Rough figures, taken from calculations and perturbed at random

## zinc-blende ZnSe, substitutional Ti on the Zn sublattice diffusing with a Zn vacancy in charge state 0
approximate r2SCAN results
hopping barrier for long-range diffusion (in all three dimensions): 1.4 eV

## silicon, In_Si–V_Si complex in charge state -1
approximate r2SCAN results
remark: In r2SCAN, at the lowest form, the triplet lies only +0.02 eV from the closed shell before it relaxes, and it has a path only in the smaller cell
migration barrier (in all three dimensions): 1.93 eV

## WSe2 (P63/mmc), interstitial In diffusion, bulk 2H, charge +1
approximate r2SCAN results
remark: r2SCAN's barrier changed by -0.24 eV from the smaller supercell to the larger, so it may not be converged in the cell's size
migration barrier (within the (0 0 1) plane): 1.66 eV

## TiSi2 (Fddd), vacancy-mediated Mo diffusion, C54, on Ti's site, paired with a vacancy of Ti
approximate r2SCAN results
remark: In r2SCAN the search met a form with two or more host atoms on other elements' sites, 1.2 eV under the path's top
migration barrier (in all three dimensions): 5.1 eV

## SiC, Te_Si with a neighbouring V_Si in charge state 0, 3C
approximate HSE06 results
remark: r2SCAN's barrier changed by +0.47 eV from the smaller supercell to the larger, so it may not be converged in the cell's size; The program warned of excitonic_instability at the lowest form or on the highest hop, so an electronic state may not be the lowest; At the highest saddle the closed shell isn't the lowest electronic state
migration enthalpy (in all three dimensions): 5.68 eV

## In2O3 (Ia-3), Mg_i(+2), bixbyite
approximate HSE06 results
migration barrier (in all three dimensions): 1.1 eV

## zinc-blende CdTe, Zn in interstitial configuration [+2]
approximate r2SCAN results
migration energy (in all three dimensions): 0.74 eV

## HfO2 (P21/c), Zr migration by the vacancy mechanism, monoclinic, on Hf's site, paired with a vacancy of Hf, charge -4
approximate r2SCAN results
kinetic barrier to long-range diffusion (along [0 0 1]): 2.7 eV

## zinc-blende GaP, Ni interstitial [0]
approximate r2SCAN results
migration barrier (in all three dimensions): 0.89 eV

## rhombohedral YOF, Be substituting Y and migrating via a Y vacancy, q = -4
approximate r2SCAN results
remark: The guest and the vacancy have formal charges of one sign, so they may repel, and be kept together only by the definition; The lowest form's or the saddle's largest moves, in the smaller cell and then in HSE06, add up to over 0.8 Å, so HSE06's value is less sure
energy barrier for diffusion (excluding formation) (within the (0 0 1) plane): 2.53 eV

## orthorhombic YF3, Ru interstitial with charge +1, unpaired electrons: 1
approximate r2SCAN results
rate-limiting migration barrier (along [0 1 0]): 1.19 eV

## rutile SnO2, Zr substituting Sn and migrating via a Sn vacancy [-4]
approximate HSE06 results
migration energy (in all three dimensions): 3.64 eV

## Si2N2O (Cmc21), interstitial tungsten diffusion, orthorhombic, charge +2, unpaired electrons: 2
approximate HSE06 results
remark: If the spin changes on the way, to 4 unpaired electrons, the barrier in r2SCAN could be as low as 0.76 eV; If the spin changes on the way, to 4 unpaired electrons, the barrier in HSE06 could be as low as 0.77 eV
hopping barrier for long-range diffusion (along [0 0 1]): 0.85 eV

## TiO2, -5 state of Ti-site Sc with an adjacent Ti vacancy, rutile
approximate HSE06 results
remark: The guest and the vacancy have formal charges of one sign, so they may repel, and be kept together only by the definition
long-range migration barrier (in all three dimensions): 2.58 eV

## Al2O3, Zr_i with charge +4, θ-phase
approximate r2SCAN results
remark: r2SCAN's barrier changed by +0.51 eV from the smaller supercell to the larger, so it may not be converged in the cell's size; In r2SCAN a form with the displaced host atom further from the guest, or the host further rearranged, lies up to 0.3 eV below the lowest compact form
migration enthalpy (along [0 1 0]): 1.63 eV

## zinc-blende GaSb, B_Ga bound to a nearest-neighbour Ga vacancy [-3]
approximate HSE06 results
energy barrier for diffusion (excluding formation) (in all three dimensions): 2.19 eV

## LaAlO3 (R-3c), Be migration by the interstitial mechanism, rhombohedral, charge +2
approximate r2SCAN results
diffusion barrier (in all three dimensions): 0.7 eV

## zinc-blende BAs, Sc_B–V_B complex, q = -3
approximate HSE06 results
rate-limiting migration barrier (in all three dimensions): 3.86 eV

## ZnTe (F-43m), migration of interstitial C, zinc-blende, charge 0
approximate r2SCAN results
migration barrier (in all three dimensions): 1.34 eV

## La2O3, Mo atom at an interstitial site in charge state +6, hexagonal
approximate r2SCAN results
hopping barrier for long-range diffusion (within the (0 0 1) plane): 1.92 eV

## ZrO2 (P21/c), Au migration by the interstitial mechanism, monoclinic, charge +3
approximate HSE06 results
diffusion barrier (within the (1 0 0) plane): 3.77 eV

## zircon, ZrSiO4, mobile interstitial As, q = -1
approximate r2SCAN results
diffusion barrier (along [0 0 1]): 0.17 eV

## Y2O3, Cl on interstitial sites, q = -1, bixbyite
approximate r2SCAN results
activation energy for migration (in all three dimensions): 1.69 eV

## ZrN (Fm-3m), B_int, rock-salt
approximate r2SCAN results
long-range migration barrier (in all three dimensions): 2.63 eV

## fluorite-type CoSi2, Pd_Co–V_Co complex
approximate r2SCAN results
migration barrier (in all three dimensions): 2.76 eV

## Sc2O3 (Ia-3), migration of interstitial Pt, bixbyite, charge +2
approximate HSE06 results
migration barrier (in all three dimensions): 1.4 eV

## TaC (Fm-3m), interstitially diffusing O, rock-salt
approximate r2SCAN results
hopping barrier for long-range diffusion (in all three dimensions): 1.05 eV

## BN, Ni interstitial carrying total charge 0, hexagonal
approximate HSE06 results
migration barrier (within the (0 0 1) plane): 0.04 eV

## tetragonal SrTiO3, interstitially diffusing N, q = +3
approximate HSE06 results
hopping barrier for long-range diffusion (within the (0 0 1) plane): 0.71 eV

## MoS2, N_S bound to a nearest-neighbour S vacancy with charge +1, bulk 2H
approximate HSE06 results
remark: In r2SCAN, at the highest saddle, a mostly empty level lies below the host's valence edge, so the defect may not quite hold this charge there
migration barrier (within the (0 0 1) plane): 3.45 eV

## BeO, Pt atom at an interstitial site in charge state 0, wurtzite
approximate HSE06 results
energy barrier for diffusion (excluding formation) (within the (0 0 1) plane): 1.49 eV

## HfSiO4, C substituting O and migrating via a O vacancy in the 0 charge state, zircon-type
approximate r2SCAN results
remark: In r2SCAN a form with the empty site further from the guest, or the host further rearranged, lies up to 0.8 eV below the lowest compact form
hopping barrier for long-range diffusion (along [1 0 0]): 1.7 eV